Rough figures, taken from calculations and perturbed at random.

The approximate r2SCAN+rVV10 with HSE06 band edges prediction for the valence offset (film less substrate) of the orthorhombic disilicon dinitride oxide (110)/PuBr3-type dysprosium chloride (010) interface (remark: 4f levels left out) is about 1.46 eV.
We consider the cubic strontium sulfide (100)/monoclinic germanium disulfide (001) interface, for which the approximate r2SCAN+rVV10 with HSE06 band edges valence offset (film less substrate) is 1.5 eV.
Approximate r2SCAN+rVV10 with HSE06 band edges puts the valence offset (film less substrate) for P-3m1 CaZn2As2(0001) on R-3c Al2O3(0001) at about 3.5 eV.
Q: What is the approximate r2SCAN+rVV10 with HSE06 band edges valence offset (film less substrate) for the hexagonal beryllium oxide (101̄0)/tetragonal mercuric iodide (001) interface? A: -1.5 eV.
The approximate r2SCAN+rVV10 with HSE06 band edges valence offset (film less substrate) for the cubic barium fluoride (111)/hexagonal molybdenum disulfide (0001) interface is about -3.36 eV.
Based on approximate r2SCAN+rVV10 with HSE06 band edges, the valence offset (film less substrate) for the orthorhombic RbO (011)/cubic magnesium germanide (110) interface is estimated at 0.0 eV.
For the valence offset (film less substrate) of the silica (001) [I4̄2d]/cubic copper niobium selenide (100) interface, approximate r2SCAN+rVV10 with HSE06 band edges yields -3.7 eV.
Q: What is the approximate r2SCAN+rVV10 with HSE06 band edges valence offset (film less substrate) for P43212 ZnP2(001) on P-3m1 TiS2(0001)? A: -0.16 eV.
Approximate r2SCAN+rVV10 with HSE06 band edges | the hexagonal boron nitride (0001)/β-BaB₂O₄ (112̄0) interface | valence offset (film less substrate) | about 1.35 eV
Approximate r2SCAN+rVV10 with HSE06 band edges | the rhombohedral antimony telluride (0001)/orthorhombic platinum tetrafluoride (100) interface | valence offset (film less substrate) | 1.90 eV
Approximate r2SCAN+rVV10 with HSE06 band edges puts the valence offset (film less substrate) for the cubic barium zirconate (100)/hexagonal molybdenum ditelluride (0001) interface at about -1.54 eV.
Approximate r2SCAN+rVV10 with HSE06 band edges | the thortveitite-type indium disilicate (010)/rhombohedral Sb₂Te₂Se (0001) interface | valence offset (film less substrate) | about -2.25 eV
The approximate r2SCAN+rVV10 with HSE06 band edges number for the valence offset (film less substrate) of the orthorhombic lanthanum chromite (110)/orthorhombic iron diselenide (001) interface is about -1.3 eV.
Evaluating the valence offset (film less substrate) for the tetragonal lead titanate (100)/cubic cesium lead bromide (110) interface with approximate r2SCAN+rVV10 with HSE06 band edges gives -1.4 eV.
Entry for the tetragonal bismuth oxytelluride (103)/trigonal BaMg₂P₂ (0001) interface: approximate r2SCAN+rVV10 with HSE06 band edges valence offset (film less substrate) = 0.3 eV.
We report the approximate r2SCAN+rVV10 with HSE06 band edges valence offset (film less substrate) for the orthorhombic barium titanate (100)/rhombohedral thallium bismuth telluride (101̄4) interface as -3.0 eV.
